crystal	space group	case	functional	E_vac − E_VBM [eV]
NaScSe2	R-3m	(0001)-oriented surface, from the bulk band edges	ML-r²SCAN+rVV10	2.76
Na2Sn2Si4O11	P-1	(010) surface, from the bulk band edges	ML-r²SCAN	5.57